Q: What does ML-r2SCAN with HSE06 band edges give for As on Ba's site in BaGa2As2 (space group P21/c) (in the growth that favours it most) (remark: further charges may be stable)?
A: The defect formation energy E^f for a mid-gap Fermi level is 1.51 eV.

Task: estimate the ML-DFT (r2SCAN) result for CsBa$_3$PaTiO$_8$ (space group Immm).
Answer: m$_h$ 2.25 mₑ

Q: What does ML-r2SCAN+rVV10 give for Np$_3$H$_2$Se$_2$Br$_{14}$ (space group P$\bar{1}$)?
A: The bulk modulus B$_0$ is 12.4 GPa.

Task: estimate the ML-DFT (r2SCAN) result for Al4TiO8 (space group C2/m).
Answer: static k value 18.7

Task: estimate the ML-r2SCAN+rVV10 with HSE06 band edges result for monoclinic In$_2$Ge$_2$O$_7$(010)/α-Mg$_3$Sb$_2$(10$\bar{1}$1).
Answer: VBO (film − the substrate) -3.97 eV

Q: What does ML-DFT (r2SCAN) give for Y$_2$Ag$_4$Sb$_2$Te$_9$Se (space group Cc)?
A: The optical dielectric constant is 15.3.

Task: estimate the ML-DFT (r2SCAN) result for TiPd$_5$Si (space group P4/mmm).
Answer: E$_f$ -0.69 eV/atom

Q: What does ML-DFT (r2SCAN) give for Y$_9$Hf$_2$N$_{13}$ (space group P4/mmm)?
A: The bulk modulus B$_0$ is 156 GPa.

Q: What does ML-DFT (r2SCAN) give for PbS3O10 (space group Pbcn)?
A: The static k value is 11.3.

Q: What does ML-r2SCAN+rVV10 with HSE06 band edges give for P-3m1 Ba3MgNb2O9(0001) on R-3m Sr3P2O8(01-12)?
A: The VBO (film − the substrate) is 1.18 eV.

Q: What does ML-DFT (r2SCAN) give for Fr$_2$HfTePdSe$_6$ (space group Immm) (temperature: 300)?
A: The isotope-pure κ$_{ph}$ at room temperature, averaged over directions (BTE, r2SCAN) is 0.56 W/m-K.

Task: estimate the ML-DFT (r2SCAN) result for the a-Al$_2$O$_3$/TaLa interface, with 2 interfacial O atoms per nm² (remark: a learned potential made the glass).
Answer: ideal work of separation with unrelaxed surfaces 2.92 J/m²